These calculated values have been blurred a little, so none is exact

Crystal	Space group	System	Theory	Remark	Result
diamond cubic silicon	No. 227	Sn–Te defect pair (Sn_Si–Te_Si)	approximate HSE06 hybrid DFT	-	association energy for Sn_Si× + Te_Si× -> (Sn_Si-Te_Si)× (positive means attraction) -0.16 eV
4H-silicon carbide	-	Be–Be defect pair (Be_Si–Be_Si)	approximate HSE06 hybrid DFT	Be_Si–Be_Si(-4) may not be converged; Be_Si–Be_Si can rearrange into a lower defect	(−4/−3) charge transition level above the VBM 2.24 eV
alpha-aluminum oxide	-	La–vacancy defect pair (La_Al–v_O)	approximate HSE06 hybrid DFT	-	association energy for La_Al× + v_O× -> (La_Al-v_O)× (positive means attraction) 1.18 eV
ferroelectric orthorhombic hafnia	-	La–Zr defect pair (La_Hf–Zr_Hf)	approximate HSE06 hybrid DFT	the host may rearrange around La_Hf–Zr_Hf(+2); the host may rearrange around La_Hf(+2)	association energy for Fermi level at the host's own trapped hole's level (positive means attraction) 0.04 eV
monoclinic ZrO2	P21/c	Nb on Zr's site next to Sr on Zr's site	approximate HSE06 hybrid DFT	the host may rearrange around Nb_Zr–Sr_Zr(+2); a lower state of Nb_Zr–Sr_Zr(+2) may be missing; the host may rearrange around Nb_Zr–Sr_Zr(+1)	(+1/+2) charge transition level above the VBM 0.95 eV
2H-aluminum nitride	-	Be–Ga defect pair (Be_Al–Ga_Al)	approximate HSE06 hybrid DFT	-	(−1/0) charge transition level above the VBM 1.12 eV